Surrogate-model predictions for known or invented materials (not calculations)

formula; system; theory; remark; defect formation energy of the -1 charge state for EF at the valence band edge [eV]
β-dibarium titanate; K dopant on a Ba site, in the growth that favours it most; ML-r2SCAN with HSE06 band edges; further charges may be stable; 2.2